Compound & Space group & Theory & Result \\
\hline
Nb2WSe6 & C2/m & ML-r2SCAN+rVV10 & interband part of Im ε(ω) at a photon energy of 1.25 eV 9.4 \\
Mg3Fe2Mo2O12 & C2 & ML-r2SCAN+U & d ln M/d ln V 0.10 \\